Rough figures, taken from calculations and perturbed at random

The first-neighbour pair formed by Hf at a site normally held by Al and a single N interstitial in wurtzite AlN was studied in approximate HSE06, where its complex binding energy for total charge 0 equals 1.81 eV.
Lu substituting for Hf next to Y substituting for Hf in m-HfO2 was studied in approximate HSE06, where its binding energy (positive if they attract) (Fermi level at the conduction band's bottom) equals -0.02 eV.
A nearest-neighbor pair of tin on the gallium site and lithium in place of one gallium atom in β-Ga2O3 (space group C2/m) was studied in approximate HSE06, where its fixed-charge binding energy (q = 0) equals 0.64 eV.
N on C's site next to O on C's site in 3C-SiC was studied in approximate HSE06, where its binding energy for all-neutral constituents equals -0.13 eV.